At the ML-r2SCAN+rVV10 level, the v_S (q = 0) defect in SrSc2S4 (strontium scandium sulfide) (P4_2nm, no. 102) (S-rich conditions) shows a formation enthalpy of 3.82 eV.

According to ML-DFT-r2SCAN, the v_S (q = 0) defect in RbPtUS3 (rubidium platinum uranium sulfide) (Cmcm, no. 63) (S-rich conditions) has a formation enthalpy of 2.73 eV.

At the ML-r2SCAN+rVV10 level, a neutral Sr vacancy in SrMgSe2 (R-3m) (Sr-rich) shows a formation enthalpy of 6.74 eV.

According to ML-DFT-r2SCAN, a neutral Sn vacancy in NiSnTe (Pmn21) (Sn-rich) has a formation enthalpy of 1.39 eV.

At the ML-DFT-r2SCAN level, the v_N (q = 0) defect in Hf2Zr2NbC4N (R-3m, no. 166) (N-rich conditions) shows a formation enthalpy of 3.13 eV.

According to ML-r2SCAN+rVV10, the v_Cd (q = 0) defect in MgCd2O3 (magnesium cadmium oxide) (Cc, no. 9) (Cd-rich conditions) has a formation enthalpy of 5.82 eV.

At the ML-DFT-r2SCAN level, a neutral Se vacancy in La14AtSe7ICl28 (C2/c) (Se-rich) shows a formation enthalpy of 0.93 eV.

At the ML-DFT-r2SCAN level, the v_O (q = 0) defect in double perovskite strontium nickel tungstate (I4/m, no. 87) (O-rich conditions) shows a formation enthalpy of 5.68 eV.

At the ML-r2SCAN+rVV10 level, the v_Al (q = 0) defect in cubic aluminum antimonide (Al-rich conditions) shows a formation enthalpy of 3.15 eV.

According to ML-DFT-r2SCAN, a neutral Ti vacancy in Ti2W2AlC3 (P-6m2) (Ti-rich) has a formation enthalpy of 4.15 eV.

At the ML-DFT-r2SCAN level, the v_Rh (q = 0) defect in SrRhGeN (P4/nmm, no. 129) (Rh-rich conditions) shows a formation enthalpy of 1.86 eV.

According to ML-r2SCAN+rVV10, a neutral Ba vacancy in Ba24As2PPd9 (C2/c) (Ba-rich) has a formation enthalpy of 1.23 eV.

According to ML-DFT-r2SCAN, the v_Ge (q = 0) defect in LaPt2Ge (lanthanum platinum germanide) (P6_222, no. 180) (Ge-rich conditions) has a formation enthalpy of 2.13 eV.

According to ML-DFT-r2SCAN, the v_Pd (q = 0) defect in NaPd3Si2 (sodium palladium silicide) (P6mm, no. 183) (Pd-rich conditions) has a formation enthalpy of 1.90 eV.

At the ML-DFT-r2SCAN level, the v_Ag (q = 0) defect in AgAs6 (silver arsenide) (R-3, no. 148) (Ag-rich conditions) shows a formation enthalpy of 0.68 eV.

At the ML-DFT-r2SCAN level, the v_N (q = 0) defect in MgAs2N4 (R-3, no. 148) (N-rich conditions) shows a formation enthalpy of 1.73 eV.